A fitted model's guesses for known or invented materials

At the ML-DFT (r2SCAN) level, the (130) surface of Ta2Sr2O7 (space group Cmc2_1, orthorhombic) (from the bulk band edges) shows an ionization energy of 6.0 eV. At the ML-r2SCAN+rVV10 level, a neutral Cd vacancy in Cd3Te2Se (space group Cc) (Cd-rich) shows an E_form of 2.9 eV. At the ML-r2SCAN with HSE06 band edges level, the O(As) defect in IrRhHf2As2 (space group Pm, monoclinic) (at the chemical potential limit most favorable to the defect) (remark: further charges may be stable) shows a formation energy with the Fermi level at midgap of 5.4 eV. According to ML-HSE06+SOC, the interface of In0.6875Ga0.3125P with AlAs (substrate: GaAs(001)) (remark: this method failed a lab check) has a CBM of AlAs relative to In0.6875Ga0.3125P of 0.2 eV.